Estimates, from a fitted model

# ML-estimated band gap [eV]; ML-estimated average volume per atom [Å^3]; ML-estimated melting point [kelvins]
HoAlSe3, 2.4 25.7 1393
Ba3WN4, 2.2 20.5 1693
Bi2Se0.09O2.91, 2.8 16.77 1124
Fe3O4Br, 2.0 14.16 1385
Pb0.96Sr0.04Se, 0.28 28.9 1345
CsTaSb12O22, 3.0 17.13 1116
SbSBr0.8Cl0.2, 2.1 26.2 644
Be2Se0.95Te0.05S, 3.8 15.95 2038
Zr2NaSe6, 1.1 24.5 1306
ZnTaO3, 3.0 12.81 1546
CsFeO2, 3.1 18.61 1533
RbPb0.8Sn1.2Br5, 3.1 33.0 647
EuCu0.9Ag2.1Fe4O12, 0.20 10.59 1348
Ni3PdSe7N6O9, 2.0 16.26 755
Fe0.2Ni0.8TiO3, 2.1 10.17 1741
MgIn4As4Se, 0.8 27.6 1297